{"compound": "Sr2NiAs6", "space_group": "P-3m1", "method": "ML-r2SCAN", "solar absorptance of an opaque sample [%]": 43.4}
{"compound": "YMoN2", "space_group": "P63/mmc", "method": "ML-r2SCAN", "⟨ε2^inter⟩ (800–2500 nm)": 14.1}
{"compound": "Ti2PtCu2AuMg2", "space_group": "I4mm", "method": "ML-r2SCAN", "unscreened free-carrier plasma energy ħω_p [eV]": 3.43}
{"compound": "Ga4Ge3SbPt20", "space_group": "Cm", "method": "ML-r2SCAN", "universal anisotropy": 0.46}
{"compound": "Cd(0001) bonded to BiOCl(001)", "method": "ML-r2SCAN+rVV10", "interface spacing [angstrom]": 3.23}
{"compound": "Zn2TeSe", "space_group": "P-4m2", "system": "evaluated at temperature T = 300 K", "method": "ML-r2SCAN", "constant-volume volumetric heat capacity ρc_v [MJ/(m³ K)]": 1.55}
{"compound": "Si2I3S3", "space_group": "Pm", "method": "ML-r2SCAN+U+rVV10 shifted to the HSE06 gap", "coefficient of direct absorption for 589 nm light [per μm]": 0.0}
{"compound": "BaCr(BO3)F2", "space_group": "P63/m", "method": "ML-r2SCAN+U", "electron effective mass along the c axis [mₑ]": 6.0}